Machine-learning estimates for possibly hypothetical materials.

formula	system	functional	workfunction [eV]
antiperovskite La3CPb	(221) surface	ML-r²SCAN+rVV10	2.58